Surrogate-model predictions for materials that may not exist (not calculations)

With ML-r²SCAN, we obtain for the interchange of one Pa atom and one Tl atom in RbPa9Tl2O24 (C2/c) (charge: 0) an energy to exchange two nearby atoms of 2.0 eV.
With ML-r²SCAN, we obtain for the interchange of one Ir atom and one Sc atom in ScIr2 (Fd-3m) (charge: 0) an energy to exchange two nearby atoms of 3.0 eV.
With ML-r²SCAN, we obtain for the interchange of one Nb atom and one V atom in Nb4V2Si5 (Ibam) (charge: 0) an energy to exchange two nearby atoms of 0.4 eV.
Calculations on the interchange of one Ca atom and one Zn atom in CaZnO2 (Pnma) (charge: 0) with ML-r²SCAN yield an energy to exchange two nearby atoms of 1.4 eV.
With ML-r²SCAN, we obtain for the interchange of one C atom and one W atom in WOsC (P6_3mc) (charge: 0) an energy to exchange two nearby atoms of 10.3 eV.
With ML-r2SCAN+rVV10, we obtain for S and Hg on each other's sites in HgS (Pnma) (charge: 0) an energy to exchange two nearby atoms of 2.7 eV.
With ML-r²SCAN, we obtain for Sb and Os on each other's sites in Sc6OsSb2 (P-62m) (charge: 0) an energy to exchange two nearby atoms of 1.1 eV.
With ML-r²SCAN, we obtain for the interchange of one O atom and one Pt atom in PtO2 (P4_2/mnm) (charge: 0) an energy to exchange two nearby atoms of 8.8 eV.
Calculations on the interchange of one Sn atom and one Zr atom in MgZrIn2SnS7 (P-1) (charge: 0) with ML-r²SCAN yield an energy to exchange two nearby atoms of 0.4 eV.
With ML-r2SCAN+rVV10, we obtain for Sb and Zn on each other's sites in CaZn2Sb2 (Pnma) (charge: 0) an energy to exchange two nearby atoms of 2.3 eV.
With ML-r2SCAN+rVV10, we obtain for Al and Ga on each other's sites in Cs3AlGa7Sn3Sb11 (P-1) (charge: 0) an energy to exchange two nearby atoms of -0.1 eV.
Calculations on the interchange of one Be atom and one S atom in BeS (F-43m) (charge: 0) with ML-r²SCAN yield an energy to exchange two nearby atoms of 10.4 eV.